Neither calculated nor measured, every value below is a machine-learned model's estimate of what the named method would find. Some random noise has been added.

Result for the complex formed by As substituting for O and N substituting for O in beta-gallia, ML-estimated HSE06 hybrid DFT level, binding energy (positive if they attract) (between neutral defects): 0.4 eV.
For manganese in an interstitial position next to a hydrogen-for-oxygen substitution in hexagonal lanthanum oxide (P-3m1, #164), the Eb (neutral defects, energy cost of separating the pair) at the ML-estimated HSE06 hybrid DFT level of theory is 2.4 eV.
The association energy (neutral pair from neutral constituents, positive means attraction) that ML-estimated HSE06 hybrid DFT assigns to the Nbᵢ–Fᵢ pair in cubic calcium fluoride is 7.1 eV.
ML-estimated HSE06 hybrid DFT puts the binding energy (positive if they attract) (between neutral defects) for a complex of Ta at the Zn position and Bi at the O position in ZnO (zinc monoxide) at 1.4 eV.
Within ML-estimated HSE06 hybrid DFT, the association energy for neutral defects (> 0 is attractive) for a vacancy of Al next to Zr on Al's site in zinc-blende AlAs (F-43m) comes to about 2.2 eV.
For reference, the ML-estimated HSE06 hybrid DFT binding energy of the complex (neutral defects, isolated defects minus complex) for the C–Sb complex ($\mathrm{C_{O}}$–$\mathrm{Sb_{Sc}}$) in cubic Sc$_2$O$_3$ is 5.1 eV.
[ML-estimated HSE06 hybrid DFT] The binding energy (positive if they attract) (between neutral defects) for the F-Cl pair (F_N–Cl_N) in c-BN is about 1.6 eV.
Property: Eb for neutral defects (energy released on pairing); system: interstitial Fe next to interstitial Ru in zinc-blende ZnSe (F-43m); ML-estimated HSE06 hybrid DFT value: about 1.5 eV.
The ML-estimated HSE06 hybrid DFT number for the pair dissociation energy (energy needed to split the neutral pair into isolated neutral defects) of a single copper adatom next to an adsorbed lithium atom in 1L MoS2 is 0.94 eV.
For the pair binding energy for neutral pair from neutral constituents (> 0 is attractive) of the N_i-N_F complex in CaF2 (Fm-3m), ML-estimated HSE06 hybrid DFT yields about 7.60 eV.
ML-estimated HSE06 hybrid DFT | the complex formed by an oxygen interstitial and selenium substituting for oxygen in monoclinic ZnGaInO4 (P2/m, ordered arrangement of the alloy atoms) | pairing energy (neutral pair from neutral constituents, > 0 is attractive) | -0.1 eV
For Cr on Ga's site next to F on Sb's site in zinc-blende GaSb (F-43m), the E_b (positive = bound) for neutral pair from neutral constituents expected from ML-estimated HSE06 hybrid DFT is about 0.4 eV.
The ML-estimated HSE06 hybrid DFT value of the complex binding energy for neutral pair from neutral constituents (positive if bound) for the (Ta_i–N_Se) defect complex in zinc selenide is about 3.0 eV.
The short answer is that the ML-estimated HSE06 hybrid DFT binding energy (positive if they attract) (between neutral defects) for a Hf interstitial adjacent to a Ni interstitial (Hf_i–Ni_i) in anatase O2Ti (I4_1/amd) is -0.3 eV.
If ML-estimated HSE06 hybrid DFT is used for a tungsten–chromium defect pair (W_i–Cr_Al) in θ-aluminum(III) oxide, the resulting pairing energy for neutral defects (energy cost of separating the pair) is 3.0 eV.
